Machine-learning estimates for known or invented materials:

When the (001) surface plane of TaHfN3 (Pcca, no. 54) (from the bulk band edges) is calculated with ML-r2SCAN meta-GGA, the ionization potential is 5.99 eV.
When Fe on Nd's site in KNdS2 (R-3m) is calculated with ML-r²SCAN+rVV10 with HSE06 band edges (remark: further charges may be stable; 4f levels left out), the transition level above valence band (+1/0) is 0.49 eV.
When amorphous Te0.44Ge0.27Se0.13Al0.11Ga0.05 is calculated with an ML model of a learned potential, the density is 4.96 g/cm³.
When RuMg2Si2 (C2/m, no. 12) is calculated with ML-r2SCAN meta-GGA, the plasma frequency is 3.88 eV.